Task: estimate the ML model of a dielectric-dependent hybrid + SOC result for the junction between β-(InₓGa₁₋ₓ)₂O₃ (x = 0.25) and β-Al₁.₅In₀.₂₅Ga₀.₂₅O₃ on β-AlIn₀.₅Ga₀.₅O₃(010) (remark: this method failed a lab check).
Answer: valence band discontinuity ΔE_v (positive if higher in the first layer) 0.22 eV

Q: What does an ML model of a dielectric-dependent hybrid + SOC give for the junction between KTaO₃ and BiScₓIn₁₋ₓO₃ (x = 0.25) on PrScO₃(001) (remark: this method failed a lab check)?
A: The valence band discontinuity ΔE_v (positive if higher in the first layer) is -0.77 eV.

Q: What does an ML model of a dielectric-dependent hybrid + SOC give for the junction between BaSnO₃ and CaSnO₃ on GdScO₃(001) (remark: this method failed a lab check)?
A: The valence band discontinuity ΔE_v (positive if higher in the first layer) is 0.10 eV.

Q: What does an ML model of a dielectric-dependent hybrid + SOC give for the junction between LaAlO₃ and NaSbO₃ on KNbO₃(001) (remark: this method failed a lab check)?
A: The valence band discontinuity ΔE_v (positive if higher in the first layer) is 0.62 eV.

Q: What does an ML model of a dielectric-dependent hybrid + SOC give for the junction between β-Ga₂O₃ and β-(AlₓIn₁₋ₓ)₂O₃ (x = 0.375) on β-Al₁.₅In₀.₅O₃(010) (remark: this method failed a lab check)?
A: The valence band discontinuity ΔE_v (positive if higher in the first layer) is -0.20 eV.

Q: What does an ML model of a dielectric-dependent hybrid + SOC give for the junction between Sr₀.₅Pb₀.₅Sn₀.₇₅Ti₀.₂₅O₃ and La₀.₅Bi₀.₅In₀.₅Lu₀.₅O₃ on La₀.₅Bi₀.₅In₀.₅Lu₀.₅O₃(001) (remark: this method failed a lab check)?
A: The valence band discontinuity ΔE_v (positive if higher in the first layer) is -0.17 eV.

Task: estimate the ML model of a dielectric-dependent hybrid + SOC result for the junction between β-(AlₓGa₁₋ₓ)₂O₃ (x = 0.75) and β-Al₀.₅In₀.₂₅Ga₁.₂₅O₃ on β-Ga₂O₃(010) (remark: this method failed a lab check).
Answer: valence band discontinuity ΔE_v (positive if higher in the first layer) -0.22 eV

Q: What does an ML model of a dielectric-dependent hybrid + SOC give for the junction between PbZrO₃ and BaZrₓSn₁₋ₓO₃ (x = 0.5) on PbTiO₃(001) (remark: this method failed a lab check)?
A: The valence band discontinuity ΔE_v (positive if higher in the first layer) is 1.36 eV.

Q: What does an ML model of a dielectric-dependent hybrid + SOC give for the junction between SrSnₓTi₁₋ₓO₃ (x = 0.25) and Ca₀.₅Pb₀.₅Hf₀.₂₅Ge₀.₇₅O₃ on YScO₃(001) (remark: this method failed a lab check)?
A: The valence band discontinuity ΔE_v (positive if higher in the first layer) is -1.08 eV.

Task: estimate the ML model of a dielectric-dependent hybrid + SOC result for AgTaO3/KTaO3 on NdScO3(001) (remark: this method failed a lab check).
Answer: valence band discontinuity ΔE_v (positive if higher in the first layer) 0.61 eV

Q: What does an ML model of a dielectric-dependent hybrid + SOC give for β-Al1.25In0.25Ga0.5O3/β-Al1.5Ga0.5O3 on β-Al1.25In0.25Ga0.5O3(001) (remark: this method failed a lab check)?
A: The valence band discontinuity ΔE_v (positive if higher in the first layer) is 0.11 eV.

Q: What does an ML model of a dielectric-dependent hybrid + SOC give for the junction between β-AlGaO₃ and β-Al₀.₂₅In₀.₅Ga₁.₂₅O₃ on β-Al₀.₇₅In₀.₂₅GaO₃(−201) (remark: this method failed a lab check)?
A: The valence band discontinuity ΔE_v (positive if higher in the first layer) is -0.55 eV.

Q: What does an ML model of a dielectric-dependent hybrid + SOC give for the junction between KₓNa₁₋ₓTaO₃ (x = 0.5) and La₀.₅Bi₀.₅Al₀.₂₅Sc₀.₇₅O₃ on BaTiO₃(001) (remark: this method failed a lab check)?
A: The valence band discontinuity ΔE_v (positive if higher in the first layer) is -0.92 eV.

Task: estimate the ML model of a dielectric-dependent hybrid + SOC result for the junction between CaZrO₃ and KNbₓSb₁₋ₓO₃ (x = 0.5) on LaAlO₃(001) (remark: this method failed a lab check).
Answer: valence band discontinuity ΔE_v (positive if higher in the first layer) 0.28 eV

Task: estimate the ML model of a dielectric-dependent hybrid + SOC result for the junction between Ba₀.₅Ca₀.₅Hf₀.₂₅Ti₀.₇₅O₃ and LaAlO₃ on NaTa₀.₇₅Nb₀.₂₅O₃(001) (remark: this method failed a lab check).
Answer: valence band discontinuity ΔE_v (positive if higher in the first layer) 0.00 eV

Task: estimate the ML model of a dielectric-dependent hybrid + SOC result for Sr0.5Pb0.5SnO3/SrZrO3 on BiScO3(001) (remark: this method failed a lab check).
Answer: valence band discontinuity ΔE_v (positive if higher in the first layer) 1.00 eV

Task: estimate the ML model of a dielectric-dependent hybrid + SOC result for the junction between β-(AlₓGa₁₋ₓ)₂O₃ (x = 0.625) and β-(AlₓIn₁₋ₓ)₂O₃ (x = 0.75) on β-Al₀.₇₅Ga₁.₂₅O₃(−201) (remark: this method failed a lab check).
Answer: valence band discontinuity ΔE_v (positive if higher in the first layer) -0.32 eV

Q: What does an ML model of a dielectric-dependent hybrid + SOC give for the junction between LaGaₓSc₁₋ₓO₃ (x = 0.75) and KₓAg₁₋ₓTaO₃ (x = 0.5) on KTa₀.₅Nb₀.₅O₃(001) (remark: this method failed a lab check)?
A: The valence band discontinuity ΔE_v (positive if higher in the first layer) is -0.20 eV.

Q: What does an ML model of a dielectric-dependent hybrid + SOC give for β-Al1.25In0.5Ga0.25O3/β-AlIn0.5Ga0.5O3 on β-In0.25Ga1.75O3(−201) (remark: this method failed a lab check)?
A: The valence band discontinuity ΔE_v (positive if higher in the first layer) is -0.13 eV.

Q: What does an ML model of a dielectric-dependent hybrid + SOC give for KNbO3/SrHf0.25Sn0.75O3 on Ba0.5Ca0.5HfO3(001) (remark: this method failed a lab check)?
A: The valence band discontinuity ΔE_v (positive if higher in the first layer) is 0.82 eV.

Q: What does an ML model of a dielectric-dependent hybrid + SOC give for KTaO3/La0.5Y0.5Al0.25Sc0.75O3 on Ba0.5Pb0.5Zr0.5Ge0.5O3(001) (remark: this method failed a lab check)?
A: The valence band discontinuity ΔE_v (positive if higher in the first layer) is 0.03 eV.

Q: What does an ML model of a dielectric-dependent hybrid + SOC give for the junction between YₓBi₁₋ₓInO₃ (x = 0.5) and PbTiO₃ on PbSnO₃(001) (remark: this method failed a lab check)?
A: The valence band discontinuity ΔE_v (positive if higher in the first layer) is -0.28 eV.

Q: What does an ML model of a dielectric-dependent hybrid + SOC give for Sr0.5Pb0.5Zr0.25Hf0.75O3/La0.5Y0.5Ga0.25Sc0.75O3 on PbZr0.75Sn0.25O3(001) (remark: this method failed a lab check)?
A: The valence band discontinuity ΔE_v (positive if higher in the first layer) is 0.68 eV.

Task: estimate the ML model of a dielectric-dependent hybrid + SOC result for the junction between NaSbO₃ and BaₓSr₁₋ₓTiO₃ (x = 0.5) on AgNbO₃(001) (remark: this method failed a lab check).
Answer: valence band discontinuity ΔE_v (positive if higher in the first layer) -1.07 eV